# Output of a DFT surrogate for possibly hypothetical materials (not simulated directly)

compound & space group & case & functional & remark & result \\
\hline
V$_{4}$Na$_{3}$KO$_{12}$ & P2$_{1}$3, No. 198 & - & ML-r²SCAN+rVV10 & - & hole mass 22 m_e \\
CoLaGaO4 & P2/m & - & ML-HSE06 with spin-orbit coupling where it matters, over all directions & - & mean electron effective mass 0.6 electron masses \\
La4OSe3 & P63/mmc & - & ML-r²SCAN+rVV10 & - & bulk modulus 82 GPa \\
SnBa$_{2}$Te$_{3}$ & P-3m1, No. 164 & - & ML-HSE06+D3 & - & estimated band gap 1.9 eV \\
Cd2SnGeP4 & I-4 & Sb on Ge's site & ML-r²SCAN with HSE06 band edges & further charges may be stable & transition level above valence band (+1/0) 1.3 eV \\
a-HfSiO$_{4}$ covered by Os$_{3}$Ti & - & - & ML-r2SCAN meta-GGA & a learned potential made the glass & unrelaxed work of separation 1.9 J/m² \\
NbO$_{4}$GaFH (011) surface & P2$_{1}$2$_{1}$2$_{1}$, No. 19 & - & ML-r²SCAN+U+rVV10 & - & ionization potential 8.0 eV \\
Pt$_{4}$Cu$_{3}$Ga$_{4}$In$_{4}$Ti (001) surface & Pnma, No. 62 & - & ML-RPBE & - & adsorption energy of H by RPBE -0.1 eV \\